* triclinic Si24Te47S (P1, triclinic): ML-HSE06 hybrid DFT estimated E_gap 1.26 eV
* triclinic SrCo2P2O8 (P-1, triclinic): ML-HSE06 hybrid DFT estimated E_gap 4.76 eV
* La6Al2CO (Fm-3m): ML-GW (G0W0 from HSE06) estimated E_gap 0.16 eV
* tetragonal tin selenide (SnSe) (P41212, tetragonal): ML-HSE06 hybrid DFT estimated E_gap 0.99 eV
* orthorhombic copper chromium sulfide (CuCr3S5) (Pna21, orthorhombic): an ML model of an optimally tuned hybrid with spin-orbit coupling estimated E_gap 1.20 eV
* tetragonal thorium neptunium copper selenide (ThNp2Cu3Se6) (P-4m2, tetragonal): ML-HSE06 hybrid DFT estimated E_gap 1.40 eV
* monoclinic Be2Ti3RaAs2N4 (C2, monoclinic): ML-HSE06 hybrid DFT estimated E_gap 0.89 eV
* TiCd7Ga16Ge8Ni32 (I-42m): ML-HSE06 hybrid DFT estimated E_gap 0.00 eV